Predictions of a model fitted to DFT.

With ML-r²SCAN, we obtain for orthorhombic InBa2O (Cmcm) a predicted band gap of 0.00 eV.
Calculations on trigonal Ca2BaPo3 (P-3m1) with ML-r2SCAN+rVV10 yield a predicted band gap of 1.65 eV.
Calculations on triclinic Sm4H8IBr3O8 (P1) with ML-r²SCAN (remark: 4f levels left out) yield a predicted band gap of 4.15 eV.
Calculations on tetragonal Ag5Fe2Zn2La6Sb (P4/mmm) with ML-r²SCAN yield a predicted band gap of 0.00 eV.
With ML-r²SCAN, we obtain for trigonal Sn18GaHf36P17 (P-3m1) a predicted band gap of 0.00 eV.
Calculations on SrAm3V4O16 (P-4m2) with ML-r²SCAN yield a predicted band gap of 0.00 eV.
Calculations on orthorhombic GaYCa2Te5 (Cmce) with ML-r2SCAN+rVV10 yield a predicted band gap of 0.63 eV.
Calculations on anti-ThCr2Si2-type BiLa2O2 with ML-r2SCAN+rVV10 yield a predicted band gap of 0.00 eV.
Calculations on orthorhombic Ge2Si (Cmcm) with ML-TASK yield a predicted band gap of 0.85 eV.
With ML-r2SCAN+rVV10, we obtain for triclinic Nb2CdF12 (P-1) a predicted band gap of 5.63 eV.
Calculations on trigonal PtPd7Sn3CuCa6 (P3m1) with ML-revTPSS yield a predicted band gap of 0.00 eV.
With ML-r²SCAN, we obtain for triclinic CoFeTb2Se2S2 (P-1) (remark: 4f levels left out) a predicted band gap of 0.41 eV.